Learned estimates of DFT results (not calculations):

We ran ML-r²SCAN on CuBi6O4(PO4)4 (P-1) and found that its optical dielectric constant is 4.26.
We ran ML-r²SCAN on a B2 Gd1 Pd2(101) slab (Fddd) and found that its specific surface energy is 1.48 J m⁻².
When barium phosphorus aluminum oxide glass (P/(Ba+P+Al) = 0.18, Al/(Ba+P+Al) = 0.03) is calculated with ML-r²SCAN+rVV10 (remark: a learned potential made the glass), the density is 5.21 g/cm^3.
We ran ML-HSE06 with spin–orbit coupling on the Zn₀.₄₃₇₅Cd₀.₁₂₅Mg₀.₄₃₇₅S₀.₆₈₇₅Te₀.₃₁₂₅–InP₀.₃₇₅As₀.₆₂₅ heterointerface on a (110) In₀.₃₇₅Al₀.₆₂₅As substrate (remark: this method failed a lab check) and found that its hole barrier from the first layer into the second layer is -0.88 eV.
We ran ML-r²SCAN on Ba2 Os6 Sn12 Sr1 Y3 (R3m) and found that its plasma frequency is 1.84 eV.
When an Al2 F9 In1(101̄0) slab (P321) is calculated with ML-r²SCAN, the ionization energy is 10.08 eV.
When Al4 Mn1 Ru1 Y1 (P4/mmm) is calculated with ML-r²SCAN, the plasma frequency is 3.46 eV.
When monolayer PtSe2 on Ag(100) is calculated with ML-r²SCAN+rVV10, the ideal work of separation (unrelaxed) is 0.91 J m⁻².
When Tc3Zr on amorphous Al2O3 is calculated with ML-r²SCAN (remark: a learned potential made the glass; this method failed a lab check), the effective work function is 3.96 eV.
When strontium boron silicon oxide glass (B/(Sr+B+Si) = 0.3, Si/(Sr+B+Si) = 0.04) is calculated with ML-r²SCAN (remark: a learned potential made the glass), the total dielectric constant (electronic + ionic) is 11.0.
We ran an ML model of a dielectric-dependent hybrid with spin–orbit coupling on the LaLu₀.₇₅Al₀.₂₅O₃–KTaO₃ heterointerface on a (001) BaSn₀.₂₅Ti₀.₇₅O₃ substrate (remark: this method failed a lab check) and found that its hole barrier from the first layer into the second layer is 0.43 eV.
We ran ML-r²SCAN+rVV10 on lanthanum silicon oxide glass (Si/(La+Si) = 0.3) (remark: a learned potential made the glass) and found that its E is 78 GPa.
We ran ML-r²SCAN on NaK3(NO3)4 (R32) and found that its effective mass of holes is 20.4 mₑ.
When PdSn₄ on Si (111) is calculated with ML-r²SCAN with HSE06 band edges (remark: this method failed a lab check), the barrier height ΦBn is 0.68 eV.
We ran ML-r²SCAN on the (130) surface of YMnPb2 (Pbam) and found that its ΔE_H₂O* (r2SCAN) is -1.02 eV.
We ran ML-r²SCAN+rVV10 on marcasite-type CuSe₂ (010) with a cubic PbS (100) overlayer, coincidence cell 3 (remark: this method failed a lab check) and found that its work of separation is 0.43 J m⁻².
We ran ML-r²SCAN on BaAu4Al8Ge (P4mm) and found that its plasma frequency is 4.42 eV.
We ran ML-r²SCAN on a learned potential's paths on oxygen vacancy hopping in lanthanum scandium oxide (Pnma) (ion charge: -2, path: the easiest) and found that its migration barrier is 0.52 eV.
We ran ML-r²SCAN on Mn1 P5 Si1 (Cm) and found that its effective mass of holes is 1.27 mₑ.
When Ge–As–S glass (22 at.% Ge, 10 at.% As and 68 at.% S) is calculated with ML-HSE06 (remark: a learned potential made the glass), the predicted E_gap (excl. tail states) is 3.09 eV.
We ran ML-r²SCAN+rVV10 on tetragonal BaAu₂O₄ (112) with a cubic ZnAl₂O₄ (110) overlayer (remark: this method failed a lab check) and found that its work of separation is 2.67 J m⁻².
When Cd1 Ge1 O8 P2 (C2/m) is calculated with ML-r²SCAN, the enthalpy of formation is -2.12 eV/atom.
When Ba3 Hg1 O4 (R3̄c) is calculated with ML-r²SCAN, the static k value is 16.2.
When a Ba1 Li3 Mn1 N3(0001) slab (R3̄) (from the bulk band edges) is calculated with ML-HSE06, the ionization energy is 2.61 eV.
We ran ML-r²SCAN on a B4 O12 Sn1 Sr2 Zr1(011̄2) slab (R3̄) and found that its ionization energy is 6.88 eV.
When Ba4 S12 Sr2 Te3 (P1) is calculated with ML-HSE06 (remark: without LO-TO splitting), the maximum zone-center phonon frequency (no LO-TO splitting) is 388 1/cm.
When Cr1 O6 Pr1 Te1 (P3̄1c) is calculated with ML-r²SCAN+U, the effective mass of holes is 7.7 mₑ.
We ran ML-r²SCAN+rVV10 on amorphous Nb57Ge34Ti9 oxide (remark: a learned potential made the glass) and found that its formation energy is -2.52 eV/atom.
We ran ML-r²SCAN on Au4 S11 Sb3 Y9 (P1̄) and found that its enthalpy of formation is -1.75 eV/atom.
When Hg2 O5 Te1 (C2/c) is calculated with ML-r²SCAN, the enthalpy of formation is -0.72 eV/atom.
When a zinc-on-silver antisite in Ag2 S4 Ti1 Zn1 (I4̄2m) (under the most favorable growth conditions for the defect) is calculated with ML-r²SCAN with HSE06 band edges (remark: further charges may be stable), the E_form (EF at midgap) is 0.51 eV.
When the Au (111)/spinel-structured MgAl₂O₄ (001) interface is calculated with ML-r²SCAN+rVV10 with HSE06 band edges, the barrier height ΦBn is 4.01 eV.